Output of a DFT surrogate for known or invented materials (not calculations).

We ran ML-r²SCAN+rVV10 on Re(0001) in contact with TiAl-terminated Ti3AlN(111) (remark: this method failed a lab check) and found that its work of separation is 5.44 J/m2.